These calculated values have been blurred a little, so none is exact.

We consider a Σ11(113) Co grain boundary with H segregated to interstitial site 1, for which the approximate r2SCAN (Ansatz, relaxing) segregation energy per defect is about -0.1 eV.
Evaluating the segregation energy per defect for the Si-doped Ir Σ7(123) grain boundary (interstitial site 1) with approximate r2SCAN (VASP, on a learned potential's structure, mesh ang: 32) gives -1.54 eV.
The segregation energy per defect for a Σ9(221) grain boundary in Ir with its roomy atom taken out, according to approximate r2SCAN (Ansatz, on a learned potential's structure, grain ang: 15, mesh ang: 45, relaxed ang: 11), is about -1.59 eV.
For the segregation energy per defect of a Σ3(112) grain boundary in Cu with S for its roomy atom, approximate r2SCAN (Ansatz, on a learned potential's structure, mesh ang: 24) yields -0.26 eV.
Here the segregation energy per defect for a (11$\bar{2}$1) grain boundary in ruthenium with carbon occupying interstitial position 1 is given by approximate r2SCAN (Ansatz, on a learned potential's structure, mesh ang: 32) as -0.3 eV.
For the W Σ3(111) GB with interstitial F at site 1, the segregation energy per defect at the approximate DFT (r2SCAN) level of theory is about -2.3 eV.
The entry for the Mo Σ5(310) GB with two S interstitials (sites 1 and 2) records the approximate r2SCAN (Ansatz, relaxing) segregation energy per defect as -2.75 eV.
With the approximate r2SCAN (Ansatz, relaxing) functional, the segregation energy per defect for a Σ3(112) grain boundary in Cu with S at interstitial site 1, O at interstitial site 2 and substitutional O at the tight site works out to about -0.71 eV.
Within the approximate DFT (r2SCAN) approximation, the segregation energy per defect for a Σ11(113) grain boundary in cobalt with phosphorus replacing the host atom at the small-volume site takes the value about -0.34 eV.
Here the segregation energy per defect for Ru GB (10$\bar{1}$2) with interstitial impurities (S at site 1, C at site 3) is given by approximate DFT (r2SCAN) as about -1.5 eV.
The approximate DFT (r2SCAN) number for the segregation energy per defect of the second configuration of the Rh Σ19(331) GB with interstitial H at site 2 and O substituted at the compressed site, in a 3-fold supercell is about -0.56 eV.
The short answer is that the approximate r2SCAN (Ansatz, relaxing) segregation energy per defect for a Σ = 11 (113) CSL boundary in copper (4-fold simulation cell) with S in place of the loosely packed Cu atom and C inserted in void 2 is -0.35 eV.
Density functional theory with approximate r2SCAN (Ansatz, relaxing) puts the segregation energy per defect for a co-doped Ru (20$\bar{2}$1) grain boundary (O at interstitial position 1, H at interstitial position 3, Cl on the large-volume substitutional site) at about -1.37 eV.
